Surrogate-model predictions for materials that may not exist

CrNb₃Se₈ (Cm) by ML-r2SCAN+rVV10 => plasma frequency 1.36 eV
Sc₄Pt₂Cu (Pmma) by ML-r2SCAN => plasma frequency 2.71 eV